Pt₂TlSe₃ (space group #164), F substituting for Se (F_Se), optimal growth conditions for forming the defect by ML-r2SCAN with HSE06 band edges (remark: further charges may be stable) → defect formation energy ΔHD,q (q = -1, EF = EV) 2.31 eV
ZnKP (space group #129), K-site vacancy (V_K), optimal growth conditions for forming the defect by ML-r2SCAN with HSE06 band edges (remark: further charges may be stable) → defect formation energy ΔHD,q (q = -1, EF = EV) 1.00 eV
thortveitite-type In₂Si₂O₇, interstitial H atom (Hᵢ), optimal growth conditions for forming the defect by ML-r2SCAN with HSE06 band edges (remark: further charges may be stable) → defect formation energy ΔHD,q (q = -1, EF = EV) 6.57 eV
Ra2SiTiO6 (space group P4mm), Al on Si's site, in the growth that favours it most by ML-r2SCAN with HSE06 band edges (remark: further charges may be stable) → defect formation energy ΔHD,q (q = -1, EF = EV) 1.93 eV